ML estimates for possibly hypothetical materials:

Calculations on AlN6V3 (space group #11) with ML-r²SCAN, quasi-harmonic to first order yield a mean linear thermal expansion coefficient at 300 K from r2SCAN of 9.2 10⁻⁶/K. Calculations on O7Pb2Ru2 (space group #227) with ML-r²SCAN yield an orientation-averaged linear expansion coefficient α(300 K) of 9.5 10⁻⁶/K. Calculations on Ca2N3Ti (space group #71) with ML-r²SCAN yield an orientation-averaged linear expansion coefficient α(300 K) of 10.1 10⁻⁶/K. With ML-r²SCAN, we obtain for Ta4Si (space group Cmmm) an orientation-averaged linear expansion coefficient α(300 K) of 6.1 10⁻⁶/K. With ML-r²SCAN, we obtain for GaLaO3 (space group #185) an orientation-averaged linear expansion coefficient α(300 K) of 8.5 10⁻⁶/K. With ML-r²SCAN, quasi-harmonic to first order, we obtain for N8Sc5Ti3 (space group #166) a mean linear thermal expansion coefficient at 300 K from r2SCAN of 7.4 10⁻⁶/K. Calculations on C20H14BN (space group P21) with ML-r²SCAN, quasi-harmonic to first order yield a mean linear thermal expansion coefficient at 300 K from r2SCAN of 21.8 10⁻⁶/K. With ML-r²SCAN, quasi-harmonic to first order, we obtain for O3SbSc (space group #31) a mean linear thermal expansion coefficient at 300 K from r2SCAN of 5.1 10⁻⁶/K. Calculations on NbRh5Zr2 (space group #55) with ML-r²SCAN, quasi-harmonic to first order yield a mean linear thermal expansion coefficient at 300 K from r2SCAN of 8.3 10⁻⁶/K. With ML-r²SCAN, quasi-harmonic to first order, we obtain for CrSe6Ti3 (space group #148) a mean linear thermal expansion coefficient at 300 K from r2SCAN of 15.0 10⁻⁶/K. With ML-r²SCAN, quasi-harmonic to first order, we obtain for Fe9Al (space group C2/m) a mean linear thermal expansion coefficient at 300 K from r2SCAN of 11.2 10⁻⁶/K. With ML-r²SCAN, we obtain for CaZrSe2 (space group R-3m) an orientation-averaged linear expansion coefficient α(300 K) of 14.1 10⁻⁶/K. With ML-r²SCAN, quasi-harmonic to first order, we obtain for AsMgNb2S6SbSe (space group #2) a mean linear thermal expansion coefficient at 300 K from r2SCAN of 13.2 10⁻⁶/K. Calculations on Y3ScCSb2 (space group Immm) with ML-r²SCAN, quasi-harmonic to first order yield a mean linear thermal expansion coefficient at 300 K from r2SCAN of 10.8 10⁻⁶/K. Calculations on Eu2Ge2O7 (space group #74) with ML-r²SCAN, quasi-harmonic to first order yield a mean linear thermal expansion coefficient at 300 K from r2SCAN of 7.1 10⁻⁶/K. With ML-r²SCAN, we obtain for Ca2Cu3O5 (space group #65) an orientation-averaged linear expansion coefficient α(300 K) of 12.5 10⁻⁶/K.